At the ML-r2SCAN meta-GGA level, amorphous Co54B21Si12Al13 (remark: a learned potential made the glass) shows a formation energy of -0.16 eV/atom. At the ML-HSE06 hybrid DFT level, Li on Al's site in CsAl6O2N5 (I-42m) (remark: further charges may be stable) shows an acceptor ionization energy (0/-) of 1.10 eV. At the ML-r2SCAN, quasi-harmonic to first order level, Ga₃Ag₂KO₆ (R-3m) shows a mean linear thermal expansion coefficient at room temperature from r2SCAN of 9.7 ×10⁻⁶ K⁻¹. According to ML-r2SCAN+rVV10, monolayer h-BN on AuAl2(111) has a rigid work of separation of 0.30 J/m2. At the ML-r2SCAN+D3 level, non-crystalline Se-As-Si-Te (30 at.% As, 8 at.% Si and 7 at.% Te, balance Se) (remark: a learned potential made the glass) shows a formation energy of -0.09 eV/atom. At the ML-r2SCAN with HSE06 band edges level, a Te-site vacancy in CrNaTe₂ (P-3m1) (in the growth limit that most favours this defect) (remark: further charges may be stable) shows a defect formation energy at mid-gap of 1.70 eV. At the ML-r2SCAN meta-GGA level, CoNi7Ge8 (P-1) shows a Drude plasma frequency of 3.61 eV. According to ML-r2SCAN with HSE06's shift, non-crystalline niobium boron germanium zirconium oxide (Nb₀.₃₅B₀.₂₅Ge₀.₂₁Zr₀.₁₉O₂.₀₅) (remark: a learned potential made the glass; this method failed a lab check) has an estimated E_Tauc of 4.52 eV. According to ML-r2SCAN meta-GGA, a V/β-Ga₂O₃ (-201) Schottky junction has an interfacial energy per unit area (γ_int) of -2.59 J/m2. At the ML-r2SCAN meta-GGA level, MoGa₂O₆ (P4₂/mnm) shows an estimated band gap of 1.10 eV. According to ML-HSE06 hybrid DFT, LiHf2As2HO10 (P63/mmc) has an electronic part of the relative permittivity (ε_el) of 2.97. According to ML-r2SCAN meta-GGA, the (001) surface of CrO3 (P21/c) has an ionization energy of 8.79 eV. At the ML-r2SCAN+rVV10 level, In3AsSe6 (P-1) shows a lattice contribution to the thermal conductivity at room temperature (directional average, single isotope per element, r2SCAN + BTE) of 0.91 W/m·K. According to ML-r2SCAN+rVV10, non-crystalline Zr₂₈.₅Ba₈Pb₅.₄O₃₃.₇N₂₄.₄ (remark: a learned potential made the glass) has a Young's modulus E of 90 GPa. At the ML-r2SCAN+rVV10 with HSE06 band edges level, cubic CdS (110)/hexagonal MoTe₂ (0001) shows a valence band offset ΔE_v (positive if lower in MoTe₂) of -1.23 eV. At the ML-r2SCAN meta-GGA level, Ta₂Sc₃As₉O₂₆ (P4/nmm) shows an estimated band gap of 3.48 eV.